Estimates only: a machine-learned model predicted what each named method would give, and no value below is a calculation or measurement. Some random noise has been added.

Based on ML-estimated r2SCAN, the relaxed work of separation for an overlayer of Au(001) on lithium niobate-type LiTaO3(10-10) with 4.3e14 F atoms per square centimetre at the buried interface (remark: not checked against measurements) is estimated at about 0.8 J/m2.
Density functional theory with ML-estimated HSE06 puts the defect-pair binding energy for substitutional Re on the Ga site as a nearest neighbour of a single Ag interstitial in zinc-blende GaSb (remark: all defects neutral) at 0.7 eV.
If ML-estimated HSE06 is used for the dopant-decorated vacancy CAs2V in silicon, the resulting total complex binding energy (summed formation energies of the neutral constituents minus that of the neutral cluster) is about 4.12 eV.
Our ML-estimated HSE06 estimate of the association energy (energy released on pairing, with all species neutral) for substitutional S on the C site in the first coordination shell of Be occupying one Si site in 4H-SiC is 5.3 eV.
The value we adopt for the ML-estimated HSE06 neutral-state binding energy of the first-neighbour pair formed by one Mn atom in place of a host Ge atom and substitutional S on the Ge site in SiGe is 2.00 eV.
The ML-estimated HSE06 functional places the pairing energy (isolated neutral defects minus neutral pair, positive if bound) for Ni at an interstitial site paired with a single Au interstitial at nearest-neighbour distance in zinc-blende GaP at 1.74 eV.
With the ML-estimated r2SCAN functional, the minimum segregation energy (interface minus semiconductor interior, at the most favourable site) for Ta2Ni (relaxed from COD 1524530) on Si(001) with an interstitial Nb atom at the interface (remark: an idealized interface) works out to -2.10 eV.
The ML-estimated r2SCAN functional places the interface segregation energy for Bi substituting for Si in the interfacial region of Pd/SiGe(001) (remark: an idealized interface) at -1.4 eV.
For the Bi-on-Si substitution where TiRh3 meets Si(001) (remark: an idealized interface), the energy of segregation (dopant at the optimal interface site minus dopant in the semiconductor) at the ML-estimated r2SCAN level of theory is -1.2 eV.
As for Na at a site normally held by Ge and Ti on a host lattice site on neighbouring sites in germanium, the binding energy (cost of moving the two defects far apart, all species neutral) with ML-estimated HSE06 comes out at 1.9 eV.
Our ML-estimated r2SCAN+rVV10 estimate of the work of separation for the Ag(001)/Pd2Si(11-21) (Fe2P structure) stack with 9.4 O atoms per square nanometre between the layers (remark: this method has passed no lab check, and failed one on pairs that react) is 1.93 J/m2.
Estimated relaxed work of adhesion for Bi(0001)/In2O3(110) (bixbyite structure) with Cr at 1.62 monolayer coverage between film and substrate (remark: this method failed a lab check: a work of adhesion's change between two substrates) (ML-estimated r2SCAN+rVV10): 1.6 J/m2.
Using ML-estimated r2SCAN, we find that the interface segregation energy (referenced to the dopant inside the semiconductor, negative if the best interface site attracts it) for substitutional Bi placed at the NbAl3-on-Si(111) interface (remark: an idealized interface) is -1.36 eV.
For the film-substrate work of separation (including relaxation, with the impurity remaining on the surface where it is more stable) of the Bi(0001)/W-ended tungsten carbide-type WC(0001) stack with 5.1 atoms/nm² of C between the layers (remark: not checked against measurements), ML-estimated r2SCAN yields about 1.0 J/m².
Applied to Te occupying one Si site at the boundary between Si3Ge(001) and a film of amorphous Ga2O3 (remark: an idealized interface; a learned potential made the glass), ML-estimated r2SCAN gives the interface segregation energy as -1.1 eV.
In the case of the N2BiV complex in germanium, the vacancy-dopant cluster binding energy (amount by which the neutral cluster lies below all its isolated neutral parts) from ML-estimated HSE06 is 5.28 eV.
